Estimated by a model fitted to DFT

Pnma MoGe2(001) on C2/m Ni3Sn4(20-1) was studied in ML-predicted r2SCAN+rVV10, where its interfacial work of separation equals 2.51 J/m2.

SrHfO₃(010) on top of Sr₂Nb₂O₇(010) was studied in ML-predicted r2SCAN+rVV10, where its interfacial work of separation equals 1.25 J/m2.

Cu₂GeTe₃(010) on top of AgBr(100) was studied in ML-predicted r2SCAN+rVV10 (remark: this method failed a lab check: work of separation), where its interfacial work of separation equals 0.37 J/m2.

Within ML-predicted r2SCAN+rVV10, Pt₆Si₅(001) on top of Ho(0001) is found to have an interfacial work of separation of 4.26 J/m2.

YbSi₂(10-11) on top of NdOCl(001) was studied in ML-predicted r2SCAN+rVV10 (remark: this method failed a lab check: work of separation), where its interfacial work of separation equals 0.42 J/m2.

the Zr(0001)/MoN(10−10) interface was studied in ML-predicted r2SCAN+rVV10 (remark: this method has passed no lab check, and failed one on pairs that react), where its interfacial work of separation equals 4.18 J/m2.

CuRhO₂(10-14) on top of PtO₂(010) was studied in ML-predicted r2SCAN+rVV10, where its interfacial work of separation equals 3.41 J/m2.

TaC(100) on top of SrSn(111) was studied in ML-predicted r2SCAN+rVV10, where its interfacial work of separation equals 1.11 J/m2.

MoP(0001) on top of ScSb(100) was studied in ML-predicted r2SCAN+rVV10, where its interfacial work of separation equals 3.25 J/m2.

P63/mmc Ru(0001) on P4/mmm NbIr(110) was studied in ML-predicted r2SCAN+rVV10, where its interfacial work of separation equals 5.52 J/m2.

the Ta(110)/ZnF₂(100) interface was studied in ML-predicted r2SCAN+rVV10 (remark: this method has passed no lab check, and failed one on pairs that react), where its interfacial work of separation equals 2.32 J/m2.

HoMg(110) on top of CuGaS₂(110) was studied in ML-predicted r2SCAN+rVV10 (remark: this method failed a lab check: work of separation), where its interfacial work of separation equals 2.32 J/m2.

Within ML-predicted r2SCAN+rVV10, RuO₂(110) on top of CaMg₂N₂(0001) (remark: this method failed a lab check: work of separation) is found to have an interfacial work of separation of 1.51 J/m2.

Pnma PtSi(011) on Cmce Ga(001) was studied in ML-predicted r2SCAN+rVV10, where its interfacial work of separation equals 1.64 J/m2.

LaOF(001) on top of BaZrO₃(100) was studied in ML-predicted r2SCAN+rVV10, where its interfacial work of separation equals 1.72 J/m2.

Within ML-predicted r2SCAN+rVV10, CuScO₂(11-20) on top of CdF₂(110) is found to have an interfacial work of separation of 1.64 J/m2.

Within ML-predicted r2SCAN+rVV10, RbLaSe₂(0001) on top of AlP(111)A is found to have an interfacial work of separation of 0.21 J/m2.

Ir₃Si(001) on top of TmIn₃(100) was studied in ML-predicted r2SCAN+rVV10, where its interfacial work of separation equals 3.83 J/m2.

Within ML-predicted r2SCAN+rVV10, monoclinic BiVO₄(110) on top of KF(100) is found to have an interfacial work of separation of 0.33 J/m2.

Within ML-predicted r2SCAN+rVV10, FeCo(110) on top of Ti₃AlN(100) is found to have an interfacial work of separation of 3.99 J/m2.

Within ML-predicted r2SCAN+rVV10, Mo₃Si(100) on top of CsF(100) (remark: this method failed a lab check: work of separation) is found to have an interfacial work of separation of 0.74 J/m2.

the Ba(110)/Ti-terminated Ti₃SiC₂(0001) interface was studied in ML-predicted r2SCAN+rVV10 (remark: this method has passed no lab check, and failed one on pairs that react), where its interfacial work of separation equals 1.69 J/m2.

Hf₃Al₃C₅(0001) on top of HfIr₃(111) was studied in ML-predicted r2SCAN+rVV10, where its interfacial work of separation equals 4.62 J/m2.

Within ML-predicted r2SCAN+rVV10, HfW₂(111) on top of FeBO₃(0001) (remark: this method failed a lab check: work of separation) is found to have an interfacial work of separation of 3.03 J/m2.

Sn(101) on top of Pt₂Si₃(0001) was studied in ML-predicted r2SCAN+rVV10, where its interfacial work of separation equals 1.98 J/m2.

Within ML-predicted r2SCAN+rVV10, P-6m2 MoC(10-10) on Pa-3 ZnSe2(100) (remark: this method failed a lab check: work of separation) is found to have an interfacial work of separation of 1.44 J/m2.

the Pt(001)/ε-TaN-structured TaN(11−20) interface was studied in ML-predicted r2SCAN+rVV10 (remark: this method has passed no lab check, and failed one on pairs that react), where its interfacial work of separation equals 2.48 J/m2.

Pca21 PtGeSe(100) on P-4m2 CdZnTe2(001) [zincblende (100)] was studied in ML-predicted r2SCAN+rVV10, where its interfacial work of separation equals 0.84 J/m2.

Within ML-predicted r2SCAN+rVV10, Fd-3m Ge(100) on I-42d MgGeAs2(001) is found to have an interfacial work of separation of 1.45 J/m2.

Fm-3m NdSb(100) on Cmc21 Mg2PN3(100) was studied in ML-predicted r2SCAN+rVV10 (remark: this method failed a lab check: work of separation), where its interfacial work of separation equals 0.72 J/m2.

ScPt₃(100) on top of WC(10-10) was studied in ML-predicted r2SCAN+rVV10, where its interfacial work of separation equals 5 J/m2.

AgInSe₂(101) on top of BaF₂(110) was studied in ML-predicted r2SCAN+rVV10, where its interfacial work of separation equals 0.44 J/m2.